Approximate values from a learned model for materials that may not exist (not first-principles results):

When BiCr4Se8 (R-3m) is calculated with ML-r2SCAN, the predicted electronic band gap is 0.00 eV.

When monoclinic LiZnI3 (P21/m, #11) is calculated with ML-r²SCAN+rVV10, the predicted electronic band gap is 3.45 eV.